Predictions of a model fitted to DFT (not simulated directly).

When a film of Ta3Al on a-ZrO2 is calculated with ML-r2SCAN (remark: a learned potential made the glass; this method failed a lab check), the EWF is 3.86 eV.
We ran ML-r2SCAN on largely disordered NiPb on amorphous HfO2 (remark: a learned potential made the glass; this method failed a lab check) and found that its EWF is 4.18 eV.
We ran ML-r2SCAN on largely disordered Zr3Os on amorphous SiO2 (remark: a learned potential made the glass; this method failed a lab check) and found that its EWF is 3.53 eV.
When a film of CoIn on a-Al2O3 is calculated with ML-r2SCAN (remark: a learned potential made the glass; this method failed a lab check), the EWF is 4.07 eV.
We ran ML-r2SCAN on a film of crystalline CuTa on a-HfSiO4, with 2 O/nm² at the interface (remark: a learned potential made the glass; this method failed a lab check) and found that its EWF is 4.34 eV.
We ran ML-r2SCAN on a film of Os3Nd on a-HfO2 (remark: a learned potential made the glass; this method failed a lab check) and found that its EWF is 3.54 eV.
We ran ML-r2SCAN on MnMo on amorphous HfO2 (remark: a learned potential made the glass; this method failed a lab check) and found that its EWF is 3.92 eV.
When W3Cu on amorphous SiO2 is calculated with ML-r2SCAN (remark: a learned potential made the glass; this method failed a lab check), the EWF is 4.10 eV.
When crystalline SrZrC2 on amorphous HfO2 with 4.5 O/nm² between them is calculated with ML-r2SCAN (remark: a learned potential made the glass; this method failed a lab check), the EWF is 3.41 eV.
We ran ML-r2SCAN on a film of Zr3Mo on a-HfSiO4 (remark: a learned potential made the glass; this method failed a lab check) and found that its EWF is 3.92 eV.
When a film of crystalline YCd on a-HfSiO4 is calculated with ML-r2SCAN (remark: a learned potential made the glass; this method failed a lab check), the EWF is 3.71 eV.
We ran ML-r2SCAN on a film of crystalline Ti3Nb on a-HfSiO4 (remark: a learned potential made the glass; this method failed a lab check) and found that its EWF is 3.97 eV.
We ran ML-r2SCAN on a film of Ir3Cr on a-HfSiO4 (remark: a learned potential made the glass; this method failed a lab check) and found that its EWF is 4.90 eV.
We ran ML-r2SCAN on a film of crystalline CrNi on a-SiO2 (remark: a learned potential made the glass; this method failed a lab check) and found that its EWF is 4.41 eV.
When a film of crystalline Ta3HfN4 on a-HfO2, with 4.5 O/nm² at the interface is calculated with ML-r2SCAN (remark: a learned potential made the glass; this method failed a lab check), the EWF is 4.46 eV.
When a film of crystalline SrOs on a-Al2O3, with 2 O/nm² at the interface is calculated with ML-r2SCAN (remark: a learned potential made the glass; this method failed a lab check), the EWF is 3.14 eV.
When a film of largely disordered Ir3La on a-HfO2 is calculated with ML-r2SCAN (remark: a learned potential made the glass; this method failed a lab check), the EWF is 3.97 eV.
When a film of Zr3Si on a-SiO2 is calculated with ML-r2SCAN (remark: a learned potential made the glass; this method failed a lab check), the EWF is 3.70 eV.
We ran ML-r2SCAN on a film of crystalline VWC2 on a-ZrO2, with 2 O/nm² at the interface (remark: a learned potential made the glass; this method failed a lab check) and found that its EWF is 4.84 eV.
We ran ML-r2SCAN on a film of AuPd on a-Al2O3 (remark: a learned potential made the glass; this method failed a lab check) and found that its EWF is 5.14 eV.
We ran ML-r2SCAN on a film of AlV on a-HfSiO4 (remark: a learned potential made the glass; this method failed a lab check) and found that its EWF is 3.98 eV.
When largely disordered ZrAl on amorphous Al2O3 is calculated with ML-r2SCAN (remark: a learned potential made the glass; this method failed a lab check), the EWF is 3.66 eV.
When a film of largely disordered TcNb on a-HfO2, with 7 O/nm² at the interface is calculated with ML-r2SCAN (remark: a learned potential made the glass; this method failed a lab check), the EWF is 4.36 eV.
We ran ML-r2SCAN on a film of W3Au on a-SiO2 (remark: a learned potential made the glass; this method failed a lab check) and found that its EWF is 4.35 eV.
When a film of Hf3Sn on a-Al2O3, with 7 O/nm² at the interface is calculated with ML-r2SCAN (remark: a learned potential made the glass; this method failed a lab check), the EWF is 3.74 eV.
We ran ML-r2SCAN on BaSi on amorphous HfO2 (remark: a learned potential made the glass; this method failed a lab check) and found that its EWF is 3.30 eV.
When a film of Mg3Ta on a-HfSiO4 is calculated with ML-r2SCAN (remark: a learned potential made the glass; this method failed a lab check), the EWF is 3.68 eV.
We ran ML-r2SCAN on Mn3Al on amorphous ZrO2 (remark: a learned potential made the glass; this method failed a lab check) and found that its EWF is 3.93 eV.
We ran ML-r2SCAN on crystalline MoNi on amorphous ZrO2 with 7 O/nm² between them (remark: a learned potential made the glass; this method failed a lab check) and found that its EWF is 4.78 eV.
When a film of FeOs on a-HfO2, with 2 O/nm² at the interface is calculated with ML-r2SCAN (remark: a learned potential made the glass; this method failed a lab check), the EWF is 4.61 eV.
When a film of CoPt on a-ZrO2 is calculated with ML-r2SCAN (remark: a learned potential made the glass; this method failed a lab check), the EWF is 4.82 eV.
We ran ML-r2SCAN on a film of Al3Y on a-HfO2 (remark: a learned potential made the glass; this method failed a lab check) and found that its EWF is 3.42 eV.